Source of all values: a machine-learned model estimating the named method's output, not calculations or measurements. Some random noise has been added.

Note that the ML-HSE06 pair binding energy for one Ru atom in an interstitial position directly beside one Y atom in place of a host Zn atom in ZnO (remark: all defects neutral) is 0.31 eV.
When interstitial Fe at the buried interface of Sn-covered Ge(001) (remark: an idealized interface) is treated with ML-r2SCAN, the bulk-to-interface segregation energy is -2.0 eV.
ML-HSE06 pairwise binding energy for the Mo_Si substitutional defect as a nearest neighbour of a vacancy left by a missing Si atom in zircon, ZrSiO4 (remark: all defects neutral): about 3.3 eV.
For the Au_Be substitutional defect immediately neighbouring Ag at an interstitial site in BeO (P63mc) (remark: all defects neutral), the binding energy expected from ML-HSE06 is 6.46 eV.
